Rough figures, taken from calculations and perturbed at random

When a defect pair of Hf-site Sr and Hf-site Y in polar orthorhombic hafnium(IV) oxide in No. 29 is calculated with approximate HSE06, the E_bind (Sr_Hf[0] + Y_Hf[-1] → (Sr_Hf–Y_Hf)[-1], positive means attraction) is -0.23 eV.